Predictions of a model fitted to DFT for real and hypothetical materials (not simulated directly).

We ran ML-r2SCAN on Ba1 Lu1 N7 Si4 (P63mc, No. 186) (remark: without LO-TO splitting) and found that its highest Γ-point phonon frequency is 1062 cm^-1.